Surrogate-model predictions for materials that may not exist:

ML-HSE06 + spin-orbit coupling run on InxGa1−xP (x = 0.625)–AlAs1−xPx (x = 0.6875) heterointerface (substrate: In0.25Ga0.75As(001)) (remark: this method failed a lab check) finished: valence-band offset (first layer minus the second layer) = 0.22 eV
ML-HSE06 + spin-orbit coupling run on In0.0625Al0.5625Ga0.375Sb–ZnxCd1−xTe (x = 0.8125) heterointerface (substrate: InP(001)) (remark: this method failed a lab check) finished: valence-band offset (first layer minus the second layer) = 0.59 eV
ML-HSE06 + spin-orbit coupling run on InxGa1−xAs (x = 0.4375)–In0.375Al0.625As0.125P0.875 heterointerface (substrate: GaAs(110)) (remark: this method failed a lab check) finished: valence-band offset (first layer minus the second layer) = 0.92 eV
ML-HSE06 + spin-orbit coupling run on InxGa1−xN (x = 0.25)–In0.375Al0.1875Ga0.4375N heterointerface (substrate: GaN(10−10)) (remark: this method failed a lab check) finished: valence-band offset (first layer minus the second layer) = 0.04 eV
ML-HSE06 + spin-orbit coupling run on In0.6875Ga0.3125As/AlAs0.75Sb0.25 on InP(001) (remark: this method failed a lab check) finished: valence-band offset (first layer minus the second layer) = 0.21 eV
ML-HSE06 + spin-orbit coupling run on gallium arsenide–gallium phosphide heterointerface (substrate: Ge(110)) (remark: this method failed a lab check) finished: valence-band offset (first layer minus the second layer) = 0.33 eV
ML-HSE06 + spin-orbit coupling run on Si1−xGex (x = 0.375)–Si1−xGex (x = 0.84375) heterointerface (substrate: InP(001)) (remark: this method failed a lab check) finished: valence-band offset (first layer minus the second layer) = -0.25 eV
ML-HSE06 + spin-orbit coupling run on Al0.625Ga0.375P0.375Sb0.625–InxGa1−xSb (x = 0.0625) heterointerface (substrate: InP(001)) (remark: this method failed a lab check) finished: valence-band offset (first layer minus the second layer) = -0.76 eV
ML-HSE06 + spin-orbit coupling run on AlxGa1−xN (x = 0.9375)–InxGa1−xN (x = 0.6875) heterointerface (substrate: GaN(0001)) (remark: this method failed a lab check) finished: valence-band offset (first layer minus the second layer) = -1.13 eV
ML-HSE06 + spin-orbit coupling run on ZnS0.1875Se0.75Te0.0625/In0.3125Al0.1875Ga0.5P on GaAs(001) (remark: this method failed a lab check) finished: valence-band offset (first layer minus the second layer) = -0.30 eV
ML-HSE06 + spin-orbit coupling run on In0.125Ga0.875As0.875P0.125–gallium arsenide heterointerface (substrate: In0.5625Al0.4375P(001)) (remark: this method failed a lab check) finished: valence-band offset (first layer minus the second layer) = -0.05 eV
ML-HSE06 + spin-orbit coupling run on InxAl1−xP (x = 0.125)–cadmium sulfide heterointerface (substrate: Al0.5Ga0.5P(110)) (remark: this method failed a lab check) finished: valence-band offset (first layer minus the second layer) = 0.39 eV